Estimated by a model fitted to DFT

Within ML-r²SCAN+rVV10, I4/mcm Cr5B3(001) on Im-3m Li(100) is found to have an ideal work of separation of 2.54 J/m2.
Within ML-r²SCAN+rVV10, a Cr2AlC(0001)/BaTiF6(11-20) junction (remark: this method failed a lab check: work of separation) is found to have an ideal work of separation of 0.75 J/m2.
Within ML-r²SCAN+rVV10, a Bi(0001)/LiNbO3(11−20) stack (remark: this method failed a lab check: a work of adhesion's change between two substrates) is found to have an ideal work of separation of 0.29 J/m2.
a Mo2C(111)/Mo3Si(100) junction was studied in ML-r²SCAN+rVV10, where its ideal work of separation equals 4.67 J/m2.
F-43m BAs(111)A on R-3m SmSI(0001) was studied in ML-r²SCAN+rVV10, where its ideal work of separation equals 0.24 J/m2.
P63mc CdS(11-20) on Aea2 Si2CN4(100) was studied in ML-r²SCAN+rVV10, where its ideal work of separation equals 0.74 J/m2.
a Li2Se(111)/cubic CdS(111)A junction was studied in ML-r²SCAN+rVV10, where its ideal work of separation equals 0.8 J/m2.
Within ML-r²SCAN+rVV10, a SiC(100) [F-43m]/Sr4P2O(001) junction is found to have an ideal work of separation of 2.05 J/m2.